Estimated by a model fitted to DFT

Formula, System, Functional, "Complex binding energy, Ba_Hf(-2) + v_Hf(-4) → Ba_Hf–v_Hf(-6) [eV]"
monoclinic HfO2, Ba on Hf's site next to a vacancy of Hf, surrogate HSE06, -0.52